Calculated results with some random noise added

Crystal	Space group	System	Theory	Remark	Result
ordered Hf₀.₅Zr₀.₅O₂	Pc	Sc-for-Hf substitution next to a Ti-for-Hf substitution (Sc_Hf–Ti_Hf), long-range-ordered alloy	approximate HSE06	-	pair binding energy (Sc_Hf (q = 0) + Ti_Hf (q = 0) ⇌ (Sc_Hf–Ti_Hf) (q = 0), energy released on pairing) 0.01 eV
alpha-alumina	-	Ca-for-Al substitution next to a Ge-for-Al substitution (Ca_Al–Ge_Al)	approximate HSE06	-	(1+/0) charge transition level above the VBM 0.73 eV
monoclinic hafnium oxide	P2₁/c	Fe diffusing interstitially, charge state +3, unpaired electrons: 3	approximate r²SCAN	If the spin changes on the way, to 5 unpaired electrons, the barrier in r2SCAN could be as low as 3.09 eV; If the spin changes on the way, to 5 unpaired electrons, the barrier in HSE06 could be as low as 2.86 eV	ΔEm for 3D migration 3.99 eV
4H-silicon carbide	-	P-for-C substitution next to a S-for-C substitution (P_C–S_C)	approximate HSE06	at or just beyond a band edge in HSE06	(0/1-) charge transition level above the VBM 3.67 eV
alpha-gallium nitride	-	C-for-N substitution next to a Fe-for-Ga substitution (C_N–Fe_Ga)	approximate HSE06	C_N–Fe_Ga(+3) has rearranged away from the named sites; the host may rearrange around C_N(+3)	pair binding energy (C_N (q = +3) + Fe_Ga (q = 0) ⇌ (C_N–Fe_Ga) (q = +3), energy released on pairing) 2.06 eV
ZrO2	P42/nmc	Cl migration by the interstitial mechanism, tetragonal, charge +1	approximate r²SCAN	r2SCAN's barrier changed by -1.27 eV from the smaller supercell to the larger, so it may not be converged in the cell's size; With this defect the whole of the smaller supercell can distort from the tetragonal structure, and fall in r2SCAN by 1.2 eV	migration energy in the (0 0 1) plane 0.94 eV